Neural-network predictions for real and hypothetical materials (not calculations)

ML-r2SCAN+U shifted to the HSE06 gap predicts that cadmium cobalt oxide (Cd12Co10O27) (P1) has an energy at which direct absorption first reaches 10 per micrometre of 3.05 eV.
ML-r2SCAN+rVV10 shifted to the HSE06 gap gives Cd3AsIBr2 (Pm) an energy at which direct absorption first reaches 10 per micrometre of 3.18 eV.
ML-r2SCAN shifted to the HSE06 gap predicts that Sr4CaW3Au2O13 (P21) has an energy at which direct absorption first reaches 10 per micrometre of 3.43 eV.
ML-r2SCAN shifted to the HSE06 gap gives potassium strontium calcium fluoride (K2SrCaF6) (P2_1/c) an energy at which direct absorption first reaches 10 per micrometre of 9.65 eV.
ML-r2SCAN+rVV10 shifted to the HSE06 gap predicts that Rb2GePb3Se5 (P-1) has an energy at which direct absorption first reaches 10 per micrometre of 2.38 eV.
ML-r2SCAN shifted to the HSE06 gap gives Li3La(N3)6 (P-1) an energy at which direct absorption first reaches 10 per micrometre of 5.18 eV.
ML-r2SCAN+rVV10 shifted to the HSE06 gap predicts that B10H10Cl2CuN2 (P2_1/c) has an energy at which direct absorption first reaches 10 per micrometre of 5.23 eV.
ML-r2SCAN shifted to the HSE06 gap+SOC gives Tl3NbSe2O2 (Fmm2) an energy at which direct absorption first reaches 10 per micrometre of 2.76 eV.
ML-r2SCAN shifted to the HSE06 gap+SOC predicts that KUO3H (P2_1/m) has an energy at which direct absorption first reaches 10 per micrometre of 4.24 eV.
ML-r2SCAN shifted to the HSE06 gap predicts that calcium indium iridium oxide (CaIn2IrO6) (P2_1) has an energy at which direct absorption first reaches 10 per micrometre of 1.65 eV.
ML-r2SCAN+rVV10 shifted to the HSE06 gap gives C6H12BN3S (Cc) an energy at which direct absorption first reaches 10 per micrometre of 5.13 eV.
ML-r2SCAN+rVV10 shifted to the HSE06 gap gives Cs2GeBr2Cl4 (I4/mmm) an energy at which direct absorption first reaches 10 per micrometre of 4.04 eV.
ML-r2SCAN+U shifted to the HSE06 gap predicts that La5Co5Te2Se3O30 (P2_1/c) has an energy at which direct absorption first reaches 10 per micrometre of 5.45 eV.
ML-r2SCAN+rVV10 shifted to the HSE06 gap gives SiSAl (Pnna) an energy at which direct absorption first reaches 10 per micrometre of 3.36 eV.
ML-r2SCAN shifted to the HSE06 gap+SOC predicts that Na2PbSnCl6 (R3) has an energy at which direct absorption first reaches 10 per micrometre of 3.89 eV.
ML-r2SCAN+rVV10 shifted to the HSE06 gap predicts that MgGaAsS (R3m) has an energy at which direct absorption first reaches 10 per micrometre of 3.24 eV.